Estimated by a model fitted to DFT

formula; theory; work of separation W_sep [J m-2]
film of C15 YRh2(100) on hexagonal NiAs(10-11); ML-r²SCAN+rVV10; 3.3
film of orthorhombic MoP2(010) on hexagonal LaZn5(11-21); ML-r²SCAN+rVV10; 2